Predictions of a model fitted to DFT for real and hypothetical materials

Compound & Space group & System & Theory & Result \\
\hline
platinum ditelluride monolayer/indium(001) & - & - & ML-r²SCAN+rVV10 & unrelaxed separation energy per unit area 0.52 J/m² \\
antifluorite lithium oxide (111)/antifluorite potassium sulfide (110) junction & - & - & ML-r²SCAN+rVV10 with HSE06 band edges & valence-band edge of Li$_2$O above that of K$_2$S -0.49 eV \\
Y6AuS5 & C2/m & (130) surface & ML-r²SCAN+D4 & surface energy per unit area 0.88 J/m² \\
CdPo$_2$As$_2$(0001) surface & R$\bar{3}$m & - & ML-r²SCAN+rVV10 & electron work function 4.64 eV \\